Surrogate-model predictions

| formula | theory | remark | result |
|---|---|---|---|
| V$_6$Si$_5$(110) [Ibam]/BiTaO$_4$(010) [Pnna] | ML-predicted r2SCAN+rVV10 | this method failed a lab check: work of separation | work per unit area to separate the interface into two free surfaces 0.69 J/m² |
| Y(0001)/ScB$_2$(10$\bar{1}$1) stack | ML-predicted r2SCAN+rVV10 | this method has passed no lab check, and failed one on pairs that react | reversible work per unit area to separate the interface into two free surfaces 2.68 J/m² |
| Pm-3m VTc(100) on Pm-3m Sc3InN(100) | ML-predicted r2SCAN+rVV10 | - | work per unit area to separate the interface into two free surfaces 3.18 J/m² |
| TaB$_2$(10$\bar{1}$2) [P6/mmm]/HfSiO$_4$(100) [I4$_1$/amd] | ML-predicted r2SCAN+rVV10 | this method failed a lab check: work of separation | work per unit area to separate the interface into two free surfaces 1.2 J/m² |
| Pm-3m Ti3InN(100) on R-3m NaInSe2(01-12) | ML-predicted r2SCAN+rVV10 | this method failed a lab check: work of separation | work per unit area to separate the interface into two free surfaces 2.18 J/m² |
| F-43m LiAlSi(100) on Fd-3m MgAl2O4(100) | ML-predicted r2SCAN+rVV10 | - | work per unit area to separate the interface into two free surfaces 2.11 J/m² |
| BaAg$_2$(011) [Imma]/Pd$_2$Ge(10$\bar{1}$0) [P$\bar{6}$2m] | ML-predicted r2SCAN+rVV10 | - | work per unit area to separate the interface into two free surfaces 1.82 J/m² |
| CoPt(001) [P4/mmm]/BeF$_2$(10$\bar{1}$0) [P3$_1$21] | ML-predicted r2SCAN+rVV10 | this method failed a lab check: work of separation | work per unit area to separate the interface into two free surfaces 0.75 J/m² |
| Cr$_2$AlC(10$\bar{1}$0) [P6$_3$/mmc]/FeAl$_6$(100) [Cmcm] | ML-predicted r2SCAN+rVV10 | - | work per unit area to separate the interface into two free surfaces 2.14 J/m² |
| Sr$_2$GeSe$_4$(100) [Ama2]/Rb$_3$AuO(110) [Pm$\bar{3}$m] | ML-predicted r2SCAN+rVV10 | - | work per unit area to separate the interface into two free surfaces 0.86 J/m² |
| Sr$_3$V$_2$O$_8$(0001) [R$\bar{3}$m]/AlN(11$\bar{2}$0) [P6$_3$mc] | ML-predicted r2SCAN+rVV10 | - | work per unit area to separate the interface into two free surfaces 1.25 J/m² |
| Pt$_6$Si$_5$(001) [P2$_1$/m]/SrSn$_2$As$_2$(0001) [R$\bar{3}$m] | ML-predicted r2SCAN+rVV10 | - | work per unit area to separate the interface into two free surfaces 1.55 J/m² |
| Pt(111)/zinc blende-structured SiC(110) stack | ML-predicted r2SCAN+rVV10 | this method failed its lab check | reversible work per unit area to separate the interface into two free surfaces 4.16 J/m² |
| AgInSe$_2$(101) [I$\bar{4}$2d]/Nb$_2$O$_5$(100) [C2/c] | ML-predicted r2SCAN+rVV10 | - | work per unit area to separate the interface into two free surfaces 0.4 J/m² |
| Im-3m Ir3Ge7(110) on I4/m Nb5Te4(110) | ML-predicted r2SCAN+rVV10 | - | work per unit area to separate the interface into two free surfaces 1.36 J/m² |
| MnGa(001) [P4/mmm]/Sr$_2$NI(0001) [R$\bar{3}$m] | ML-predicted r2SCAN+rVV10 | this method failed a lab check: work of separation | work per unit area to separate the interface into two free surfaces 0.47 J/m² |